Estimates, from a fitted model

For each compound: ML-estimated elastic constant C11 [GPa]; ML-estimated bulk modulus [GPa]
As2SO7: 69, 26.7
B4GaAs5: 228, 124
KPdF3: 116, 67
Sc2TeO2 (space group P63/mmc): 198, 99
Fe0.8958Cr0.0471O: 242, 163
Li0.4Pd0.6: 139, 104
ErNi2B2N: 325, 205
SrTaVAu2S3: 127, 77